Estimates, from a fitted model

For each compound: ML-estimated lattice constant c [ångströms]; ML-estimated thermal conductivity [W/(m K)]; ML-estimated bulk modulus [GPa]; ML-estimated highest optical phonon frequency [cm⁻¹]; ML-estimated formation enthalpy [eV per atom]
Fe0.97Sb1.24Bi0.75As0.02O4 (#135): 6.74 1.7 53 713 -1.4
Ge2OCl (#96): 9.42 2.2 19.0 668 -1.0
P63 LaEu3WO9: 7.52 2.3 138 773 -3.3
Ag2MnClO3 (#139): 9.61 1.1 63 717 -1.0
P4/nmm La0.96Ce0.04Ni0.84Bi2.04: 10.08 10 72 171 -0.68
Ga-Hg compound Ga0.89Hg0.11 (#139): 6.94 35 59 190 -0.02
La3PrCo8Sb8 (#139): 12.59 9 81 244 -0.58
EuF2BRu2 (#123): 6.88 4.1 124 673 -1.9
R-3m Fe3AgH6Se2O14: 17.27 2.5 70 2092 -1.1
P4/nmm SrFBi0.2Y0.8S2: 16.39 1.4 65 389 -2.7
P63/mmc KTaS2: 15.31 5.6 85 399 -1.4
P63/mmc NdTeF: 9.26 2.3 74 283 -2.9
I4/mcm Nb5ReB2: 6.42 26 253 518 -0.50
Ni29Dy3Si4B10 (#129): 6.47 14 199 638 -0.47
BaMnEuSe0.94S0.06O6 (#167): 13.87 2.2 85 830 -2.4
Cs0.95Rb0.05MnF4 (cesium rubidium manganese fluoride) (#85): 7.09 1.2 25.7 602 -2.9
Dy-Ce compound Dy0.48Ce0.52 (#194): 11.83 9 30.0 139 -0.05
Nd2TaO2 (neodymium tantalum oxide) (#139): 11.48 11 124 411 -2.4
P63/mmc CoInO7Zn4: 17.63 7.2 172 633 -1.7
Ge3.9Fe0.02Nb20.4Ru5.68 (#136): 4.261 14 223 298 -0.34
P4/nmm CeCuP2: 9.58 5.9 98 316 -1.0
BaEr2Ge2 (barium erbium germanide) (#127): 8.03 1.5 54 191 -0.8
Mn3.16Ge0.84 (manganese germanide) (#194): 4.212 9 76 274 -0.13
P-3m1 Ba3V2NiO9: 8.64 2.4 105 867 -2.8
ZrSmC (zirconium samarium carbide) (#129): 11.67 16 91 488 -0.65
LiFeIn0.0192Mn0.0128O3 (#161): 14.19 5.5 113 691 -1.6
Nd-Ti-Zr-Al compound Nd0.205Ti0.615Zr0.272Al0.908 (#123): 7.34 16 91 342 -0.45
TbSmP2O8 (#141): 7.05 5.2 135 1066 -3.4
Li3AlO3 (lithium aluminum oxide) (#165): 9.12 6.2 92 784 -2.7
P-3m1 Sr2InIrO6: 9.41 2.6 158 718 -2.1
TaAlSi (tantalum aluminum silicide) (#129): 7.75 20 168 463 -0.46
R-3 Li3Ca0.6Sr0.4MnN3: 10.82 3.6 79 827 -0.76